Properties predicted by machine learning for possibly hypothetical materials

With ML-r²SCAN with spin–orbit coupling, we obtain for C5H5P5O5 (C2/c) a spin-splitting energy ΔE (CB) of 0.0 meV.

Calculations on SrIn2SnO6 (R3) with ML-r²SCAN with spin–orbit coupling yield a spin-splitting energy ΔE (CB) of 0.0 meV.